Estimates for ideal, clean interfaces

surrogate r²SCAN+rVV10 gives CuCrO₂(11̄02) with a CoGa₃(001) overlayer (remark: this method failed a lab check: work of separation) an interface separation energy of 1.5 J/m².
surrogate r²SCAN+rVV10 gives CuSe₂(101) with an IrO₂(100) overlayer an interface separation energy of 1.2 J/m².
surrogate r²SCAN+rVV10 predicts that monoclinic Al₂O₃(100) with a V₈N(100) overlayer (remark: this method failed a lab check: work of separation) has an interface separation energy of 1.5 J/m².
surrogate r²SCAN+rVV10 predicts that KNdTe₂(101̄1) with a CaO(100) overlayer has an interface separation energy of 0.3 J/m².
surrogate r²SCAN+rVV10 predicts that LaCu₂(101̄1) with a MgB₂(101̄1) overlayer has an interface separation energy of 2.3 J/m².
surrogate r²SCAN+rVV10 predicts that CaMg₂As₂(0001) with a Tb₂O₂Te(101) overlayer has an interface separation energy of 0.9 J/m².
surrogate r²SCAN+rVV10 predicts that Ca₂Ta₂O₇(100) with a SrWO₄(001) overlayer has an interface separation energy of 1.2 J/m².
surrogate r²SCAN+rVV10 gives SrMg₂N₂(0001) with a Hf₂Ge(112) overlayer (remark: this method failed a lab check: work of separation) an interface separation energy of 2.1 J/m².
surrogate r²SCAN+rVV10 gives C2/m CoGe(110) on Im-3m Ta(100) an interface separation energy of 4.6 J/m².
surrogate r²SCAN+rVV10 predicts that Fm-3m Pt(110) on Pmn21 Cu3AsS4(010) (remark: this method failed a lab check: work of separation) has an interface separation energy of 2.2 J/m².
surrogate r²SCAN+rVV10 gives CdP₂(110) with a ZrS(001) overlayer (remark: this method failed a lab check: work of separation) an interface separation energy of 0.5 J/m².
surrogate r²SCAN+rVV10 predicts that Fm-3m VH2(110) on P4/mmm MnPt(001) has an interface separation energy of 3.4 J/m².
surrogate r²SCAN+rVV10 gives TiSi₂(021) (Cmcm) with a Nb₃Pt(110) overlayer an interface separation energy of 4.3 J/m².
surrogate r²SCAN+rVV10 gives Ti₃SiC₂(0001) with a W₂C(010) overlayer an interface separation energy of 5.1 J/m².
surrogate r²SCAN+rVV10 gives the Rh(001)/Sn-terminated SrSnO₃(010) interface (remark: this method failed a lab check: a work of adhesion's change between two substrates) a work of interfacial separation per unit area of 2.3 J/m².
surrogate r²SCAN+rVV10 predicts that ScPd₃(110) with a Ni₃S₂(101̄1) overlayer has an interface separation energy of 2.2 J/m².